Surrogate-model predictions

crystal & space group & system & theory & remark & result \\
\hline
silicon & - & vacant silicon site next to a chromium atom at an interstitial site & ML-HSE06 & - & Fermi-level-dependent binding energy at the conduction band's bottom 2.68 eV \\
α-quartz SiO2 & - & single Cu interstitial immediately neighbouring one Ge atom in place of a host Si atom & ML-predicted HSE06 & - & binding energy (Fermi level at the conduction band's bottom) 1.17 eV \\
SiC & - & vacancy-assisted N on Si sites (with V_Si) in charge state -3, 4H & ML-r2SCAN & - & migration energy 4.2 eV \\
anatase TiO2 & I41/amd & Al at a site normally held by Ti in the first coordination shell of the Re_Ti substitutional defect & ML-estimated HSE06 & shallow levels aren't counted & +1/0 charge-state transition energy above the VBM 3.18 eV \\
alpha-Al₂O₃ & - & complex formed by interstitial O and a vanadium interstitial defect & surrogate hybrid DFT (HSE06) & - & binding energy for neutral defects (positive means attraction) 4.87 eV \\
hexagonal La2O3 & - & S on O's site next to a vacancy of O & ML-predicted HSE06 & - & binding energy with pair and constituents neutral 0.17 eV \\
monoclinic HfO2 & P21/c & nearest-neighbor pair of an extra, interstitial cobalt atom and tantalum at a hafnium site & surrogate HSE06 & - & charge-neutral pair binding energy 0.43 eV \\
bulk 2H-MoS2 & - & Re substituting for Mo with Li at a site normally held by Mo as its nearest neighbour & ML-HSE06 & shallow levels aren't counted & transition level for 0/-1 relative to the VBM 0.26 eV \\
GaN & P63mc & interstitial Mo atom in the +4 charge state, wurtzite & surrogate r2SCAN & - & migration barrier 1.7 eV \\
zinc-blende BAs & - & interstitial F next to the Ni-on-B substitution & surrogate HSE06 & - & binding energy (positive if they attract) (Ni_B(0) + F_i(+1) → Ni_B–F_i(+1)) 0.61 eV \\
Hf0.5Zr0.5O2 in hafnia's polar orthorhombic form, with Hf and Zr in alternate (001) planes & - & one Al atom in place of a host Hf atom as a nearest neighbour of the Cr_i defect & surrogate HSE06 & shallow levels aren't counted & energy of the +5/+3 transition above the valence band top 0.78 eV \\
litharge-type SnO & - & As_int, q = +3 & surrogate r2SCAN & - & activation energy for migration 1.02 eV \\
bixbyite Sc2O3 & - & complex of substitutional As on the O sublattice and an extra, interstitial Fe atom & ML-predicted HSE06 & shallow levels aren't counted & charge transition level (+7/+6) below the conduction band minimum 4.82 eV \\
GeO2 & - & vacancy-assisted N on O sites (with V_O) with charge +3, α-quartz & ML-predicted r2SCAN & - & migration energy 2.53 eV \\
zinc-blende SiGe & F-43m & interstitial Cr with interstitial H as its nearest neighbour, an ordered alloy & ML-predicted HSE06 & - & fixed-charge binding energy for Cr_i(+1) + H_i(0) → Cr_i–H_i(+1) 1.43 eV \\
rutile SnO2 & - & C_O-W_Sn pair & surrogate HSE06 & - & charge-neutral pair binding energy 2.58 eV \\
cuprite Cu2O & - & Ga on Cu's site next to interstitial Li & ML-HSE06 & - & binding energy (positive if they attract) (Ga_Cu(0) + Li_i(0) → Ga_Cu–Li_i(0)) 0.07 eV \\
germanium & - & Ni-on-Ge substitution in the first coordination shell of the Au-on-Ge substitution & ML-estimated HSE06 & - & binding energy (positive if they attract) (Fermi level at the valence band's top) 0.93 eV \\
wurtzite AlN & - & Si_N-V_Al complex & surrogate HSE06 & - & stabilization energy of the pair in Si_N(+4) + v_Al(+1) → Si_N–v_Al(+5) 7.74 eV \\
β-Ga2O3 & - & Fe substituting for Ga and substitutional As on the Ga site side by side & estimated HSE06 & - & defect-pair binding energy for As_Ga(0) + Fe_Ga(0) → As_Ga–Fe_Ga(0) 0.03 eV \\
monoclinic ZrO2 & P21/c & nearest-neighbor pair of Si on the Zr site and In replacing a Zr atom & ML-HSE06 & shallow levels aren't counted & energy of the -1/-2 transition above the valence band top 4.99 eV \\
zinc-blende GaAs & - & Ti on Ga's site next to interstitial C & ML-estimated HSE06 & - & binding energy for Ti_Ga(+1) + C_i(0) → Ti_Ga–C_i(+1) 0.52 eV \\
hafnon (HfSiO4) & - & Sn atom occupying a Si site next to a Cu interstitial & surrogate HSE06 & - & binding energy (positive if they attract) (Sn_Si(0) + Cu_i(+1) → Sn_Si–Cu_i(+1)) 0.25 eV \\
Nb & Im-3m & vacancy-mediated Al diffusion, bcc, on Nb's site, paired with a vacancy of Nb & ML-r2SCAN & - & activation energy for migration 0.99 eV \\
wurtzite BeO & P63mc & vacancy of O next to interstitial Li & ML-predicted HSE06 & - & binding energy of the +1 complex 1.08 eV \\
zincite (ZnO) & - & first-neighbour pair formed by Ca at a site normally held by Zn and Li occupying one Zn site & ML-HSE06 & shallow levels aren't counted & 0/-1 thermodynamic level (from VBM) 0.29 eV \\
beta-Si3N4 & - & Al on Si's site next to Al on Si's site & surrogate HSE06 & shallow levels aren't counted & energy of the +1/0 transition above the valence band top 0.02 eV \\
h-BN & P63/mmc & zinc on the boron site next to zinc on the boron site & ML-HSE06 & - & stabilization energy of the pair in Zn_B(-1) + Zn_B(-1) → Zn_B–Zn_B(-2) -1.14 eV \\
bixbyite In2O3 & Ia-3 & interstitial Cr atom next to a single Al atom replacing In & surrogate HSE06 & shallow levels aren't counted & transition level above valence band (+2/+1) 2.21 eV \\
orthorhombic Si$_2$N$_2$O & - & vanadium hopping between interstitial positions, charge state +3 & ML-r²SCAN & - & migration barrier 0.82 eV \\
zinc-blende CdTe & - & P substituting for Cd and the Mg-on-Cd substitution side by side & ML-estimated HSE06 & shallow levels aren't counted & transition level above valence band (+1/-1) 1.3 eV \\
TiN & Fm-3m & In substituting N and migrating via a N vacancy, rock-salt & ML-r2SCAN & - & migration barrier 3.92 eV \\